Within ML-r2SCAN+rVV10, the lithium niobate-structured LiTaO3(11−20)/Cd(0001) interface (remark: this method failed a lab check) is found to have a work of interfacial separation per unit area of 0.46 J/m^2.
Within ML-r2SCAN meta-GGA, an amorphous SiO2–HfO2 dielectric stack whose protactinium oxide interlayer contains 3.6×10¹⁴ cations per square centimetre (remark: a learned potential made the glass; this method failed a lab check; the HfO2 is largely crystalline) is found to have a ΔVth of -0.213 V.